Estimates, from a fitted model

Columns: ML-estimated band gap [eV]; ML-estimated bulk modulus [GPa]; ML-estimated microhardness [GPa]; ML-estimated elastic modulus E [GPa]
WS0.1O1.9 is 1.16, 236, 14.5, 250
Zn3YbP3 is 0.95, 77, 5.4, 111
Gd2.02Sc1.98S6 is 2.10, 82, 3.12, 95
CaN2Ni2 is 0.73, 128, 7.2, 194
zirconium hafnium bromide Zr0.96Hf0.04Br3 is 0.90, 16.1, 1.36, 24.2
Ba2Mn3Zn4S9 is 2.64, 53, 2.70, 68
barium magnesium niobium oxide BaMg2Nb2O8 is 4.14, 111, 7.9, 158
PrLuSe2.8S0.2 is 1.59, 69, 2.58, 80
Sr0.94Ba0.06BiClO2 is 3.54, 46.9, 2.04, 58
MgLi2SnSe4 is 2.28, 34.0, 1.75, 35.2
Na2Hg3Te4 is 1.19, 25.1, 0.61, 26.0
calcium iridium selenide CaIrSe3 is 0.66, 74, 3.00, 78
Ni2BiBS2O2 is 1.64, 63, 3.84, 81
cesium terbium thallium sulfide CsTb2TlS4 is 2.45, 45.5, 2.07, 65
BaLi2O8W2 is 4.33, 58, 4.20, 83
As2I2O11S is 3.42, 38.3, 3.45, 56
AsBaBiO5 is 3.50, 51, 3.30, 70
TcF4 (technetium tetrafluoride) is 2.48, 27.4, 3.30, 47.4
silver tin mercury telluride Ag2SnHgTe4 is 0.33, 39.8, 1.00, 36.9
RbMn4V0.2P2.8O12 is 2.81, 88, 6.9, 103
cesium barium tin selenide Cs2BaSn3Se8 is 2.02, 16.5, 1.35, 25.2
NNbS3Sr2 is 1.74, 58, 3.48, 79
sodium yttrium selenide NaYSe2 is 3.23, 40.9, 1.75, 65
BaGe2Mg2O7 is 5.13, 79, 6.0, 102